Surrogate-model predictions

P42/mnm IrO2(100) on C2/m HgCdO2(11-1) by ML-estimated r²SCAN+rVV10 (remark: this method failed a lab check: work of separation) -> W_sep 1.45 J/m²
tetragonal W₂B(211)/tetragonal Pt₂Si(100) interface by ML-estimated r²SCAN+rVV10 -> W_sep 4.04 J/m²
hexagonal Lu(0001)/cubic YIr₂(111) interface by ML-estimated r²SCAN+rVV10 -> W_sep 3.93 J/m²
cubic Y₃Al₅O₁₂(110)/cubic LiZnN(110) interface by ML-estimated r²SCAN+rVV10 -> W_sep 2.27 J/m²